{"compound": "triclinic Ca15LaHf15AsO48", "space_group": "P1", "system": "(1-10) face", "method": "ML-r²SCAN+U", "VBM depth below vacuum [eV]": 4.9}
{"compound": "tetragonal CaAg2SiSe4", "space_group": "P-42m", "system": "(101) face", "method": "ML-r2SCAN meta-GGA", "VBM depth below vacuum [eV]": 5.0}
{"compound": "triclinic Na2S2O7 (sodium pyrosulfate)", "space_group": "P-1", "system": "(10-1) face", "method": "ML-DFT (PBEsol)", "VBM depth below vacuum [eV]": 7.5}
{"compound": "Cs2CuF8", "space_group": "C2/m", "system": "(51-2) surface", "method": "ML-r²SCAN+rVV10", "VBM depth below vacuum [eV]": 8.0}
{"compound": "orthorhombic LiCa2AlO4", "space_group": "Cmmm", "system": "(021) face", "method": "ML-r2SCAN meta-GGA", "VBM depth below vacuum [eV]": 4.5}
{"compound": "cubic Sn2B2O7", "space_group": "Fd-3m", "system": "(110) face", "method": "ML-r2SCAN meta-GGA", "VBM depth below vacuum [eV]": 7.0}
{"compound": "orthorhombic HgSiI2", "space_group": "Pmma", "system": "(100) face", "method": "ML-r²SCAN+rVV10", "VBM depth below vacuum [eV]": 5.4}
{"compound": "monoclinic NaY2OsO6", "space_group": "P2_1/c", "system": "(001) face", "method": "ML-r2SCAN meta-GGA", "VBM depth below vacuum [eV]": 3.0}
{"compound": "tetragonal BaHfN2", "space_group": "P4/nmm", "system": "(001) face", "method": "ML-r2SCAN meta-GGA", "VBM depth below vacuum [eV]": 2.1}
{"compound": "triclinic C12H34Cl2N2O2", "space_group": "P-1", "system": "(111) face", "method": "ML-r²SCAN+rVV10", "VBM depth below vacuum [eV]": 6.1}
{"compound": "SmZrN3", "space_group": "R3c", "system": "(11-20) surface", "method": "ML-r2SCAN meta-GGA", "remark": "4f levels left out", "VBM depth below vacuum [eV]": 4.3}
{"compound": "monoclinic LaGeS3", "space_group": "P2_1/c", "system": "(100) face", "method": "ML-r2SCAN meta-GGA", "VBM depth below vacuum [eV]": 5.6}
{"compound": "monoclinic Bi2AsSeO8", "space_group": "P2/c", "system": "(11-1) face", "method": "ML-r2SCAN meta-GGA", "VBM depth below vacuum [eV]": 6.6}
{"compound": "rhombohedral Ba3LaYS6", "space_group": "R-3c", "system": "(11-20) face", "method": "ML-r²SCAN+rVV10", "VBM depth below vacuum [eV]": 4.3}
{"compound": "HgCdI4", "space_group": "P-1", "system": "(01-1) surface", "method": "ML-r2SCAN meta-GGA", "VBM depth below vacuum [eV]": 6.4}
{"compound": "NaTiO(BO3)", "space_group": "Pnma", "system": "(001) surface", "method": "ML-r2SCAN meta-GGA", "VBM depth below vacuum [eV]": 6.4}
{"compound": "monoclinic CoSiO3 (cobalt metasilicate)", "space_group": "C2/c", "system": "(110) face", "method": "ML-r2SCAN meta-GGA", "VBM depth below vacuum [eV]": 5.9}
{"compound": "hexagonal ZnS (zinc sulfide)", "space_group": "P6_3mc", "system": "(10-10) face", "method": "ML-r2SCAN meta-GGA", "VBM depth below vacuum [eV]": 6.1}
{"compound": "monoclinic LaFeGeO5", "space_group": "C2/c", "system": "(51-1) face", "method": "ML-r2SCAN meta-GGA", "VBM depth below vacuum [eV]": 5.7}
{"compound": "trigonal CdIn2As2Te", "space_group": "P3m1", "system": "(11-20) face", "method": "ML-r²SCAN+rVV10", "VBM depth below vacuum [eV]": 5.2}
{"compound": "LiSrPuO5", "space_group": "C2/c", "system": "(11-1) surface", "method": "ML-r2SCAN meta-GGA", "VBM depth below vacuum [eV]": 5.6}
{"compound": "monoclinic Mg4Nb3Zn3B16P3N28", "space_group": "Pc", "system": "(102) face", "method": "ML-r2SCAN meta-GGA", "VBM depth below vacuum [eV]": 3.9}
{"compound": "tetragonal Ga2SiO3", "space_group": "P4/n", "system": "(001) face", "method": "ML-r2SCAN meta-GGA", "VBM depth below vacuum [eV]": 4.9}
{"compound": "tetragonal ZnInAlS4", "space_group": "I-4", "system": "(100) face", "method": "ML-r2SCAN meta-GGA", "VBM depth below vacuum [eV]": 6.7}
{"compound": "rhombohedral SrZrO3 (strontium zirconate)", "space_group": "R-3", "system": "(01-15) face", "method": "ML-r2SCAN meta-GGA", "VBM depth below vacuum [eV]": 5.5}
{"compound": "Na3Y2GaO6", "space_group": "C2/m", "system": "(10-1) surface", "method": "ML-r2SCAN meta-GGA", "VBM depth below vacuum [eV]": 4.7}
{"compound": "orthorhombic InGa2N3", "space_group": "Cmc2_1", "system": "(010) face", "method": "ML-r²SCAN+rVV10", "VBM depth below vacuum [eV]": 5.7}
{"compound": "rhombohedral CsK2Ag3Bi2", "space_group": "R-3m", "system": "(0001) face", "method": "ML-r²SCAN+rVV10", "VBM depth below vacuum [eV]": 2.8}
{"compound": "triclinic SrClF5", "space_group": "P-1", "system": "(100) face", "method": "ML-r2SCAN meta-GGA", "VBM depth below vacuum [eV]": 8.1}
{"compound": "tetragonal MgMoO4 (magnesium molybdate)", "space_group": "I4_1/a", "system": "(112) face", "method": "ML-r2SCAN meta-GGA", "VBM depth below vacuum [eV]": 8.0}
{"compound": "orthorhombic CaMnSiS4", "space_group": "Pmn2_1", "system": "(110) face", "method": "ML-r²SCAN+rVV10", "VBM depth below vacuum [eV]": 5.5}
{"compound": "monoclinic ZnSnSbP", "space_group": "Cc", "system": "(010) face", "method": "ML-r²SCAN+rVV10", "VBM depth below vacuum [eV]": 5.0}